# Surrogate-model predictions (not simulated directly)

- amorphous Ta47Ti45Ba8 oxide: ML-r²SCAN (remark: a learned potential made the glass) static dielectric constant 22.7
- monoclinic LaSeO4·H2O [C2/c, #15]: ML-r2SCAN+U shear modulus 22.3 GPa
- diamond (001) with a Gd overlayer: ML-r²SCAN interface energy 2.11 J/m²
- (011)-oriented orthorhombic TaZr4C5 surface [Immm, #71]: ML-r²SCAN surface energy 2.90 J/m²
- melt-quenched amorphous S-Ge-Sb-As (14 at.% Ge, 7 at.% Sb and 7 at.% As, balance S): ML-HSE06 (remark: a learned potential made the glass) predicted gap without tail states 2.84 eV
- Ir (111)/B-terminated HfB2 (0001) interface: ML-r2SCAN+rVV10 (remark: this method failed a lab check) work of separation 4.85 J/m²
- ZnO (0001) with a Be4B overlayer: ML-r2SCAN with HSE06 band edges (remark: this method failed a lab check) electron barrier -0.87 eV
- tetragonal ZrMn2Ru2Rh2W [P4/mmm, #123]: ML-r²SCAN predicted band gap 0.00 eV
- cubic CuB2S4 [Fd-3m, #227], neutral vacant copper site (Va(Cu)), Cu-rich: ML-r²SCAN defect formation energy 1.40 eV
- amorphous Hf74Al21Ba5 oxide: ML-r2SCAN with HSE06's shift (remark: a learned potential made the glass; this method failed a lab check) predicted Tauc gap 5.58 eV
- Rb2SeBr6 [P4/mnc], Br vacancy: ML-HSE06 (remark: further charges may be stable) transition level above valence band (+1/0) 1.36 eV
- tetragonal C2PdSb [I4/mmm, #139]: ML-r²SCAN predicted band gap 0.00 eV
- monoclinic ordered CoAs0.25P0.75 [P21/m, #11]: ML-r2SCAN+rVV10 bulk modulus 197 GPa
- tetragonal Gd4Cu4O4Te3S [P4mm, #99]: ML-r²SCAN static permittivity 20.3
- 1T'-MoTe2 (001)/La2O2S (01-11) stack: ML-r2SCAN+rVV10 with HSE06 band edges (remark: this method failed a lab check) electron barrier 2.94 eV
- monoclinic BiAm3O3 [C2/m, #12]: ML-r²SCAN energy of formation -2.54 eV per atom
- rhombohedral NaOsAlH6 [R3, #146]: ML-HSE06 predicted band gap 3.99 eV
- GaN (000-1) with a Nb3Ga2 overlayer: ML-r2SCAN with HSE06 band edges (remark: this method failed a lab check) electron barrier 1.06 eV
- melt-quenched amorphous Si22.5Ge8.4Nb2.7O62.5N4: ML-r2SCAN with HSE06's shift (remark: a learned potential made the glass; this method failed a lab check) predicted Tauc gap 4.81 eV
- orthorhombic Ca2HfO4 [Pbam, #55], titanium dopant on a hafnium site (Ti(Hf)): ML-r2SCAN with HSE06 band edges (remark: further charges may be stable) transition level above valence band (0/-1) 4.26 eV
- amorphous SiO2–HfO2 dielectric stack incorporating a layer of Ge–Sr–O with cation fractions of 75% Ge and 25% Sr: ML-r²SCAN (remark: a learned potential made the glass; this method failed a lab check; the HfO2 is largely crystalline) threshold shift -0.407 V
- Fe3Ta on amorphous HfO2: ML-r²SCAN (remark: a learned potential made the glass; this method failed a lab check) effective work function 3.95 eV
- (110)-oriented cubic Zr6PdZn surface [Pm-3, #200]: ML-r²SCAN work function 3.45 eV
- tetragonal HfFeIrGa [I-4m2, #119]: ML-r²SCAN plasma frequency 2.18 eV